Neural-network predictions for known or invented materials (not first-principles results)

Calculations on RuAl(110) on Bi2O3(010) (bismite structure) with ML-r2SCAN+rVV10 (remark: this method failed a lab check) yield a work of separation of 1.18 J/m².
Calculations on orthorhombic Tl₃Ni₂MnF₉ (No. 21) with ML-r2SCAN+U yield a hole mass of 8.8 m_e.
With ML-HSE06 + SOC, we obtain for GaSb/InAs0.75P0.25 on InAs0.8125Sb0.1875(001) (remark: this method failed a lab check) a hole barrier from the first layer into the second of 0.57 eV.
Calculations on Al₀.₇₅Ga₀.₂₅As₀.₅₆₂₅P₀.₄₃₇₅/Ga₀.₀₆₂₅In₀.₉₃₇₅P grown on InP(110) with ML-HSE06 + SOC (remark: this method failed a lab check) yield a hole barrier from the first layer into the second of 0.11 eV.
Calculations on the Ru (0001)/1L SnSe₂ junction with ML-r2SCAN+rVV10 with HSE06 band edges (remark: this method failed a lab check) yield an electron barrier of 0.31 eV.
With ML-r2SCAN, we obtain for orthorhombic Sc₃ZnC (No. 74) a bulk modulus of 95 GPa.
With ML-r2SCAN+rVV10 with HSE06 band edges, we obtain for Co_{Mg} in triclinic Cu₂MgSiO₃S (No. 1) (remark: further charges may be stable) a transition level above valence band (0/-1) of 2.15 eV.
With ML-r2SCAN, we obtain for CoPdZn6 (P4/mmm) a plasma frequency of 5.23 eV.
Calculations on monoclinic MgSc(CN₂)Br₂ (No. 8) with ML-r2SCAN yield a formation energy of -1.29 eV per atom.
Calculations on amorphous Ga₁₀Ge₂₁Te₄₅Se₂₄ with an ML model of a learned potential yield a density of 5.01 g/cm³.
Calculations on trigonal Cu₄AgAs₂Se₈ (No. 164) with ML-HSE06 yield an estimated band gap of 0.00 eV.
With ML-r2SCAN+rVV10, we obtain for orthorhombic AuAl₂TiS₅ (No. 47) a plasma frequency of 1.43 eV.
With ML-r2SCAN+rVV10, we obtain for amorphous 59ZnO·20.5In₂O₃·20.5GeO₂ (remark: a learned potential made the glass) a Young's modulus of 94 GPa.
With ML-r2SCAN+rVV10 with HSE06 band edges, we obtain for the P6/mmm TaB₂ (0001)/I4₁/a SrMoO₄ (001) contact (remark: this method failed a lab check) an electron barrier of 0.62 eV.
Calculations on cubic Sc₇Ti₂V₂C₁₀ (No. 212) with ML-r2SCAN yield an estimated band gap of 0.00 eV.
Calculations on LaSc₀.₇₅Ga₀.₂₅O₃/BaSnO₃ grown on BaSn₀.₇₅Ge₀.₂₅O₃(001) with an ML model of a dielectric-dependent hybrid + SOC (remark: this method failed a lab check) yield a hole barrier from the first layer into the second of 0.58 eV.